Surrogate-model predictions for materials that may not exist:

| formula | space group | functional | logarithmic volume derivative of the magnetic moment |
|---|---|---|---|
| Al7 Mg3 P1 Pt5 V3 | Pmmm, #47 | ML-r2SCAN | 1.80 |
| Ir2OI3 | Imma | ML-r2SCAN+U | 1.38 |
| B16 Os3 Rh3 V2 | I4/mmm, #139 | ML-r2SCAN | 5.55 |
| ScNi2Al | Pnma | ML-r2SCAN | 2.93 |
| MgZr2AlGa4Ni4 | F-43m | ML-r2SCAN | 2.07 |
| Ga1 Ir1 Mg1 Ti1 | F-43m, #216 | ML-r2SCAN | 3.51 |
| Rh1 V5 W4 | P4/mmm, #123 | ML-r2SCAN | 8.41 |
| Al3 La2 Ni9 Y1 Zn2 | P4mm, #99 | ML-r2SCAN | 3.71 |